Machine-learning estimates, not calculations

Crystal, Theory, Remark, Interfacial work of separation [J/m2]
I41/amd Sn(110) on P-3m1 Ta2C(01-11), ML-predicted r2SCAN+rVV10, -, 2.28
MgTa2O6(100) (P42/mnm) with a Ba2ZrO4(001) (I4/mmm) overlayer, ML-predicted r2SCAN+rVV10, -, 0.48
W(100) (Pm-3n) with a Co2Si(100) (Pnma) overlayer, ML-predicted r2SCAN+rVV10, -, 6.01
LiF(100) (Fm-3m) with a Li3TaO4(001) (C2/c) overlayer, ML-predicted r2SCAN+rVV10, -, 0.39
NdHg(111) (Pm-3m) with a Ta2C(01-11) (P-3m1) overlayer, ML-predicted r2SCAN+rVV10, -, 2.43
SrMoO4(112) (I41/a) with a PbTe(111) (Fm-3m) overlayer, ML-predicted r2SCAN+rVV10, -, 0.29
NiSi2(110) (Fm-3m) with a Pt2Ge(10-10) (P-62m) overlayer, ML-predicted r2SCAN+rVV10, -, 3.01
Mo3B2(201) (P4/mbm) with a Li(100) (Im-3m) overlayer, ML-predicted r2SCAN+rVV10, -, 2.44
PtSi(100) (Pnma) with a PrMg2(111) (Fd-3m) overlayer, ML-predicted r2SCAN+rVV10, -, 3.23
Cmcm NiB(010) on Fm-3m BaF2(110), ML-predicted r2SCAN+rVV10, this method failed a lab check: work of separation, 0.5
NbC(110) with a Ba(110) overlayer, ML-predicted r2SCAN+rVV10, "this method has passed no lab check, and failed one on pairs that react", 2.31
SrIn2P2(0001) (P63/mmc) with an Ag2BaSnS4(010) (I222) overlayer, ML-predicted r2SCAN+rVV10, -, 1.19